Formula & Theory & Remark & Result \\
\hline
a-Si₃₀.₇Sc₇.₂O₄₁.₆N₂₀.₅ & ML-HSE06 & a learned potential made the glass & predicted bandgap with tail states 4.3 eV \\
a-Al₂₅.₉Si₁₅.₂O₃₈.₃N₂₀.₆ & ML-HSE06 & a learned potential made the glass & predicted bandgap with tail states 4.2 eV \\
amorphous germanium-tellurium-selenium (39 at.% Ge, 21 at.% Te and 40 at.% Se) & ML-r2SCAN+D3 & a learned potential made the glass & predicted electronic band gap ignoring tail states 1.2 eV \\
amorphous germanium-silicon-selenium (39 at.% Ge, 54 at.% Si and 7 at.% Se) & ML-HSE06 & a learned potential made the glass & predicted electronic band gap ignoring tail states 1.8 eV \\
a-Te₂₂.₁Al₁₃.₅O₆₄.₄ & ML-HSE06 & a learned potential made the glass & predicted bandgap with tail states 3.7 eV \\
amorphous Ge9S91 & ML-HSE06 & a learned potential made the glass & predicted electronic band gap ignoring tail states 3.3 eV \\
a-Si₂₂.₅Mg₁₁.₆La₆O₄₈.₅N₁₁.₄ & ML-HSE06 & a learned potential made the glass & predicted bandgap with tail states 4.6 eV \\
a-Ga₂₃.₅Sr₂₃.₅O₄₁.₃N₁₁.₇ & ML-r2SCAN & a learned potential made the glass & predicted bandgap with tail states 2.4 eV \\
amorphous silicon-arsenic-selenium (35 at.% Si, 31 at.% As and 34 at.% Se) & ML-r2SCAN+D3 & a learned potential made the glass & predicted electronic band gap ignoring tail states 1.8 eV \\
amorphous As80Ac20 oxide & ML-r2SCAN & a learned potential made the glass & predicted bandgap with tail states 3.3 eV \\
amorphous Ge37In5Te58 & ML-HSE06 & a learned potential made the glass & predicted electronic band gap ignoring tail states 1.2 eV \\
amorphous silicon-arsenic-sulfur (16 at.% Si, 20 at.% As and 64 at.% S) & ML-HSE06 & a learned potential made the glass & predicted electronic band gap ignoring tail states 3.2 eV \\
amorphous Ti61Ge39 oxide & ML-r2SCAN & a learned potential made the glass & predicted bandgap with tail states 3.0 eV \\
non-crystalline Si$_{0.96}$La$_{0.04}$O$_x$ & ML-HSE06 & a learned potential made the glass & predicted bandgap with tail states 6.3 eV \\
amorphous germanium-arsenic-selenium-sulfur (18 at.% Ge, 39 at.% As, 34 at.% Se and 9 at.% S) & ML-HSE06 & a learned potential made the glass & predicted electronic band gap ignoring tail states 2.0 eV \\
a-Si₃Te₇ & ML-HSE06 & a learned potential made the glass & predicted electronic band gap ignoring tail states 1.8 eV \\